amorphous Si74B20P6 oxide / ML-r2SCAN+rVV10 (remark: a learned potential made the glass) / Young's modulus 53 GPa
amorphous B81Si15S4 at 2.901 g/cm³ / ML-r2SCAN+rVV10 (remark: a learned potential made the glass) / Young's modulus 359 GPa
a-La₀.₇₄Hf₀.₁₉P₀.₀₇Ox / ML-r2SCAN+rVV10 (remark: a learned potential made the glass) / Young's modulus 85 GPa
a-Zn₀.₅₈Ga₀.₂₁W₀.₂₁Ox / ML-r2SCAN+rVV10 (remark: a learned potential made the glass) / Young's modulus 69 GPa
amorphous Al86La8Y6 oxynitride with 15% N / ML-r2SCAN+rVV10 (remark: a learned potential made the glass) / Young's modulus 147 GPa
a-Zr₀.₅₈Ta₀.₃₅Ca₀.₀₇Ox / ML-r2SCAN+rVV10 (remark: a learned potential made the glass) / Young's modulus 117 GPa
amorphous In81W13Ni6 oxide / ML-r2SCAN+rVV10 (remark: a learned potential made the glass) / Young's modulus 97 GPa
amorphous Ta39N32Zr16Y13 oxide / ML-r2SCAN+rVV10 (remark: a learned potential made the glass) / Young's modulus 86 GPa
amorphous silicon-nitrogen (81 at.% Si and 19 at.% N, 2.414 g/cm3) / ML-r2SCAN+rVV10 (remark: a learned potential made the glass) / Young's modulus 132 GPa
a-Se₀.₃₄Si₀.₂₅Ge₀.₂₂Sb₀.₁₉ / ML-r2SCAN+rVV10 (remark: a learned potential made the glass) / Young's modulus 36.7 GPa
amorphous zinc tin oxide (Zn₀.₉₃Sn₀.₀₇O₁.₀₇) / ML-r2SCAN+rVV10 (remark: a learned potential made the glass) / Young's modulus 94 GPa
a-Ba₀.₅₅P₀.₄₅Ox / ML-r2SCAN+rVV10 (remark: a learned potential made the glass) / Young's modulus 40.4 GPa
amorphous silicon boron oxynitride (Si₀.₅₂B₀.₄₈O₀.₈₄₄N₀.₆₁₁) / ML-r2SCAN+rVV10 (remark: a learned potential made the glass) / Young's modulus 95 GPa
a-Fe₀.₄₃B₀.₃₂Co₀.₂₅ / ML-r²SCAN (remark: a learned potential made the glass; the modulus is about 15% above a fully relaxed glass's) / Young's modulus 208 GPa
amorphous tungsten aluminum tin oxynitride (W₀.₈₈Al₀.₁Sn₀.₀₂O₁.₄₁₅N₀.₉₄₃) / ML-r2SCAN+rVV10 (remark: a learned potential made the glass) / Young's modulus 92 GPa
a-In₀.₆₃Bi₀.₃₂Sn₀.₀₅Ox / ML-r2SCAN+rVV10 (remark: a learned potential made the glass) / Young's modulus 76 GPa
amorphous Ge8Se55Te37 / ML-r2SCAN+rVV10 (remark: a learned potential made the glass) / Young's modulus 15.9 GPa
a-AlYLaBOx (Al:Y:La:B = 38:32:26:4) / ML-r2SCAN+rVV10 (remark: a learned potential made the glass) / Young's modulus 101 GPa
a-Al₀.₃₂Hf₀.₃La₀.₂₆Si₀.₁₂Ox / ML-r2SCAN+rVV10 (remark: a learned potential made the glass) / Young's modulus 109 GPa
amorphous aluminum boron oxynitride (Al₀.₆₃B₀.₃₇O₁.₀₃₆N₀.₃₀₉) / ML-r2SCAN+rVV10 (remark: a learned potential made the glass) / Young's modulus 138 GPa
a-Ti₀.₆₇H₀.₂₈N₀.₀₅ (1.439 g/cm3) / ML-r2SCAN+rVV10 (remark: a learned potential made the glass) / Young's modulus 87 GPa
amorphous Bi54Zr37Nb9 oxide / ML-r2SCAN+rVV10 (remark: a learned potential made the glass) / Young's modulus 70 GPa
amorphous titanium silicon aluminum oxynitride (Ti₀.₄₁Si₀.₃₄Al₀.₂₅O₁.₄₈₃N₀.₂₆₂) / ML-r2SCAN+rVV10 (remark: a learned potential made the glass) / Young's modulus 120 GPa
amorphous aluminum silicon oxynitride (Al₀.₇₁Si₀.₂₉O₀.₇₀₆N₀.₆₂₆) / ML-r2SCAN+rVV10 (remark: a learned potential made the glass) / Young's modulus 190 GPa